Estimates from a network trained on simulations for known or invented materials:

According to ML-r2SCAN, Ga0.61Al0.28W0.07Sn0.04O1.625 glass (remark: a learned potential made the glass) has an ε(0) of 10.7.
At the ML-r2SCAN level, amorphous B60Y40 oxynitride with 25% N (remark: a learned potential made the glass) shows an ε(0) of 11.3.
At the ML-r2SCAN level, Si0.78Al0.14P0.08O1.97 glass (remark: a learned potential made the glass) shows an ε(0) of 4.07.
At the ML-r2SCAN level, Zr0.59Hf0.24Ta0.17O2.085 glass (remark: a learned potential made the glass) shows an ε(0) of 22.1.
According to ML-r2SCAN, ZnAlOxNy glass (Zn:Al = 74:26, O:N = 58:42) (remark: a learned potential made the glass) has an ε(0) of 12.2.
According to ML-r2SCAN, S19Sb36Se45 glass (remark: a learned potential made the glass) has an ε(0) of 25.6.
According to ML-r2SCAN, SiZrOxNy glass (Si:Zr = 92:8, O:N = 86:14) (remark: a learned potential made the glass) has an ε(0) of 5.03.
At the ML-r2SCAN level, Ag11Se59W30 glass (remark: a learned potential made the glass) shows an ε(0) of 15.8.
At the ML-r2SCAN level, amorphous Mn71Ba16Si13 oxide (remark: a learned potential made the glass) shows an ε(0) of 12.1.
According to ML-r2SCAN, amorphous Ge12Sb21In5S62 (remark: a learned potential made the glass) has an ε(0) of 13.9.
At the ML-r2SCAN level, amorphous In70Si19Pb11 oxide (remark: a learned potential made the glass) shows an ε(0) of 14.6.
At the ML-r2SCAN level, amorphous Zr85Sr15 oxide (remark: a learned potential made the glass) shows an ε(0) of 21.7.
At the ML-r2SCAN level, Ge0.38Ba0.35Y0.27O1.515 glass (remark: a learned potential made the glass) shows an ε(0) of 13.1.
According to ML-r2SCAN, amorphous Si73Zr17Cu10 oxynitride with 10% N (remark: a learned potential made the glass) has an ε(0) of 6.52.
According to ML-r2SCAN, B0.54W0.29Al0.17O1.935 glass (remark: a learned potential made the glass) has an ε(0) of 5.72.
According to ML-r2SCAN, amorphous Ti55Ga35Sr10 oxide (remark: a learned potential made the glass) has an ε(0) of 19.3.
At the ML-r2SCAN level, amorphous Ge53Si47 oxynitride with 50% N (remark: a learned potential made the glass) shows an ε(0) of 8.0.
At the ML-r2SCAN level, Si0.62W0.29In0.09O2.245 glass (remark: a learned potential made the glass) shows an ε(0) of 5.82.
According to ML-r2SCAN, Ge29Sb14Se57 glass (remark: a learned potential made the glass) has an ε(0) of 17.8.
At the ML-r2SCAN level, AlBOxNy glass (Al:B = 63:37, O:N = 58:42) (remark: a learned potential made the glass) shows an ε(0) of 7.8.
At the ML-r2SCAN level, Y0.4Ta0.37La0.23O1.87 glass (remark: a learned potential made the glass) shows an ε(0) of 20.6.
According to ML-r2SCAN, Ba0.5Al0.32Hf0.18O1.34 glass (remark: a learned potential made the glass) has an ε(0) of 13.4.
According to ML-r2SCAN, Si–C–H glass (79 at.% Si, 10 at.% C and 11 at.% H, density 1.996 g/cm³) (remark: a learned potential made the glass) has an ε(0) of 14.4.
At the ML-r2SCAN level, amorphous Ni88Si12 oxynitride with 50% N (remark: a learned potential made the glass) shows an ε(0) of 14.1.
At the ML-r2SCAN level, amorphous indium germanium phosphorus zinc oxide (P/(In+Ge+P+Zn) = 0.21, Ge/(In+Ge+P+Zn) = 0.2, Zn/(In+Ge+P+Zn) = 0.11) (remark: a learned potential made the glass) shows an ε(0) of 11.1.
At the ML-r2SCAN level, Hf0.73B0.27O1.865 glass (remark: a learned potential made the glass) shows an ε(0) of 15.0.
At the ML-r2SCAN level, As26Sb14Se30Te30 glass (remark: a learned potential made the glass) shows an ε(0) of 23.6.
According to ML-r2SCAN, Si0.77Al0.18P0.05O1.935 glass (remark: a learned potential made the glass) has an ε(0) of 4.17.
According to ML-r2SCAN, Hf0.59Sr0.27Ge0.08Ti0.06O1.73 glass (remark: a learned potential made the glass) has an ε(0) of 15.9.
According to ML-r2SCAN, amorphous O30C56N14 at 1.970 g/cm³ (remark: a learned potential made the glass) has an ε(0) of 6.84.
According to ML-r2SCAN, Zr0.84Ti0.1Al0.06O1.97 glass (remark: a learned potential made the glass) has an ε(0) of 23.4.
According to ML-r2SCAN, Si–B–N–H glass (27 at.% Si, 15 at.% B, 47 at.% N and 11 at.% H, density 1.704 g/cm³) (remark: a learned potential made the glass) has an ε(0) of 4.92.